Machine-learning estimates, not calculations

formula & functional & remark & result \\
\hline
Pm-3n Nb3Pt(111) on P63/mmc Sr(0001) & estimated r2SCAN+rVV10 & - & work per unit area to separate the interface into two free surfaces 2.35 J/m² \\
Fm-3m Au(111) on R-3m NaHoS2(10-14) & estimated r2SCAN+rVV10 & this method failed a lab check: work of separation & work per unit area to separate the interface into two free surfaces 0.87 J/m² \\
ErMg(111) (Pm-3m)/Sr2TiO4(001) (I4/mmm) interface & estimated r2SCAN+rVV10 & this method failed a lab check: work of separation & work per unit area to separate the interface into two free surfaces 1.78 J/m² \\
SrGa4(103) (I4/mmm)/Ti5Se4(110) (I4/m) interface & estimated r2SCAN+rVV10 & - & work per unit area to separate the interface into two free surfaces 0.93 J/m² \\
Cs(111) (Im-3m)/LaGa2(0001) (P6/mmm) interface & estimated r2SCAN+rVV10 & - & work per unit area to separate the interface into two free surfaces 1.03 J/m² \\
Mg(0001) (P63/mmc)/MnPt(001) (P4/mmm) interface & estimated r2SCAN+rVV10 & - & work per unit area to separate the interface into two free surfaces 2.83 J/m² \\
In(110) (I4/mmm)/NbSe2(0001) (P63/mmc) interface & estimated r2SCAN+rVV10 & - & work per unit area to separate the interface into two free surfaces 0.81 J/m² \\
CuPd(110) on V2C(110) (ζ-Fe2N structure) & estimated r2SCAN+rVV10 & this method has passed no lab check, and failed one on pairs that react & reversible work per unit area to separate the interface into two free surfaces 3.93 J/m² \\
NdPdBi(100) (F-43m)/AgYTe2(100) (P-421m) interface & estimated r2SCAN+rVV10 & - & work per unit area to separate the interface into two free surfaces 0.94 J/m² \\
Pnnm CuSe2(001) on Fddd Ag2SeO4(001) & estimated r2SCAN+rVV10 & this method failed a lab check: work of separation & work per unit area to separate the interface into two free surfaces 0.7 J/m² \\
NdPdBi(110) (F-43m)/KErTe2(10-14) (R-3m) interface & estimated r2SCAN+rVV10 & - & work per unit area to separate the interface into two free surfaces 0.83 J/m² \\
Ni3Se2(01-12) (R32)/HfB12(110) (Fm-3m) interface & estimated r2SCAN+rVV10 & - & work per unit area to separate the interface into two free surfaces 2.38 J/m² \\
TiW(110) (Fd-3m) [bcc (110)]/HgIn(11-20) (R-3m) interface & estimated r2SCAN+rVV10 & - & work per unit area to separate the interface into two free surfaces 2.45 J/m² \\
HfMo2(111) (Fd-3m)/LaMg2(111) (Fd-3m) interface & estimated r2SCAN+rVV10 & - & work per unit area to separate the interface into two free surfaces 3.34 J/m² \\
CoSi2(111) (Fm-3m)/Ga(100) (Cmce) interface & estimated r2SCAN+rVV10 & - & work per unit area to separate the interface into two free surfaces 1.85 J/m² \\
Pmmn RuB2(110) on I4/mmm BaO2(001) & estimated r2SCAN+rVV10 & this method failed a lab check: work of separation & work per unit area to separate the interface into two free surfaces 2.88 J/m² \\